Output of a DFT surrogate for materials that may not exist (not first-principles results):

formula  space group  system  functional  work function Φ [eV]
hexagonal B4GeN6Ti8Y(20-21) surface  P-6m2  -  ML-r2SCAN  3.4
hexagonal Sm5Zr2Rh5C8 (samarium zirconium rhodium carbide)  P63mc  (11-28) surface plane  ML-r2SCAN  3.3
orthorhombic Pt-Zn compound PtZn6(010) surface  Cmmm  -  ML-r2SCAN+rVV10  4.4
cubic Mg-Rh compound MgRh2(211) surface  Fd-3m  -  ML-r2SCAN  4.4